Estimated by a model fitted to DFT

1. P63/mmc Pt2Si3(0001)/P63/mmc CaIn2P2(0001) stack: surrogate r²SCAN+rVV10 (remark: this method failed a lab check: work of separation) W_sep 2.23 J m⁻²
2. Pbcn CaNb2O6(100) on Cmc21 Ge2ON2(100): surrogate r²SCAN+rVV10 W_sep 1.55 J m⁻²
3. V(110)/MgB2(10−11) (aluminium diboride structure) interface: surrogate r²SCAN+rVV10 (remark: this method has passed no lab check, and failed one on pairs that react) W_sep 4.37 J m⁻²
4. Pnma Co2Si(100)/Pnma Pt3Ge2(100) stack: surrogate r²SCAN+rVV10 W_sep 3.9 J m⁻²
5. Cmcm CaAg(111) on P63/mmc NbSe2(0001): surrogate r²SCAN+rVV10 W_sep 1.84 J m⁻²
6. Pmc21 InGaN2(010) [wurtzite (10-10)]/F-43m BP(111)B stack: surrogate r²SCAN+rVV10 W_sep 2.9 J m⁻²
7. Fm-3m Rb2PtCl6(100)/Pna21 BeSiN2(010) stack: surrogate r²SCAN+rVV10 W_sep 0.41 J m⁻²
8. Fd-3m YIr2(111)/Pm-3m Cu3Au(100) stack: surrogate r²SCAN+rVV10 W_sep 3.38 J m⁻²
9. Pm-3n Cr3Si(110)/Fm-3m TiC(100) stack: surrogate r²SCAN+rVV10 W_sep 4.17 J m⁻²
10. Fd-3m HfW2(100)/Cmcm ZrSi2(001) stack: surrogate r²SCAN+rVV10 W_sep 4.1 J m⁻²
11. P63/mmc Ti2InN(0001) on R-3c Ga2O3(01-12): surrogate r²SCAN+rVV10 (remark: this method failed a lab check: work of separation) W_sep 4.15 J m⁻²
12. Pnma SrRuO3(010)/Fm-3m Yb(110) stack: surrogate r²SCAN+rVV10 W_sep 4.4 J m⁻²
13. Immm V3B4(110)/P-3m1 MgI2(0001) stack: surrogate r²SCAN+rVV10 (remark: this method failed a lab check: work of separation) W_sep 0.32 J m⁻²
14. R-3m Ti8C5(01-12)/Pca21 PtGeSe(010) stack: surrogate r²SCAN+rVV10 (remark: this method failed a lab check: work of separation) W_sep 2.12 J m⁻²
15. P6/mmm YSi2(10-10)/Fd-3m PrPt2(111) stack: surrogate r²SCAN+rVV10 W_sep 3.1 J m⁻²
16. Cmcm ScSi(010) on Fm-3m Mg2Si(110): surrogate r²SCAN+rVV10 (remark: this method failed a lab check: work of separation) W_sep 1.4 J m⁻²
17. Fd-3m ScNi2(110)/Pnma Cr3C2(100) stack: surrogate r²SCAN+rVV10 W_sep 4.32 J m⁻²
18. V(110)/Ta2C(01−12) (anti-CdI2 structure) interface: surrogate r²SCAN+rVV10 (remark: this method has passed no lab check, and failed one on pairs that react) W_sep 4.63 J m⁻²
19. Fm-3m TbAs(100)/P4/nmm PrOBr(001) stack: surrogate r²SCAN+rVV10 (remark: this method failed a lab check: work of separation) W_sep 0.57 J m⁻²
20. P63/mmc Nd(0001)/Pbam Ru5Si3(010) stack: surrogate r²SCAN+rVV10 W_sep 3.72 J m⁻²
21. P-6m2 LiPd(0001)/R-3m KSmS2(10-14) stack: surrogate r²SCAN+rVV10 (remark: this method failed a lab check: work of separation) W_sep 1.21 J m⁻²
22. R-3m Pt2Te3(0001) on R-3m CsICl2(01-12): surrogate r²SCAN+rVV10 (remark: this method failed a lab check: work of separation) W_sep 0.17 J m⁻²
23. Fd-3m C(111) on Pnma YF3(010): surrogate r²SCAN+rVV10 W_sep 0.27 J m⁻²
24. P213 CoSi(111)/Fm-3m VH2(111) stack: surrogate r²SCAN+rVV10 W_sep 3.29 J m⁻²
25. R-3m Sr3P2O8(0001)/I-42d AgInTe2(001) stack: surrogate r²SCAN+rVV10 W_sep 0.31 J m⁻²
26. Fm-3m Yb(110)/Fm-3m HfB12(110) stack: surrogate r²SCAN+rVV10 W_sep 3.77 J m⁻²
27. Fm-3m PrH2(111)/Pm-3n V3Sb(110) stack: surrogate r²SCAN+rVV10 W_sep 2.79 J m⁻²
28. Pm-3m NbO(110) on Im-3m Na(110): surrogate r²SCAN+rVV10 W_sep 0.81 J m⁻²
29. Fddd Ag2SeO4(011)/Pn-3m Cu2O(110) stack: surrogate r²SCAN+rVV10 W_sep 1.49 J m⁻²
30. Ba(110)/BaO-terminated BaSnO3(001) (cubic perovskite structure) interface: surrogate r²SCAN+rVV10 (remark: this method failed a lab check: a work of adhesion's change between two substrates) W_sep 0.9 J m⁻²
31. Ga(010)/TiB(210) (FeB structure) interface: surrogate r²SCAN+rVV10 (remark: this method has passed no lab check, and failed one on pairs that react) W_sep 2.89 J m⁻²
32. P63/mmc Pt2Si3(10-10) on Pnma YCuS2(100): surrogate r²SCAN+rVV10 (remark: this method failed a lab check: work of separation) W_sep 0.87 J m⁻²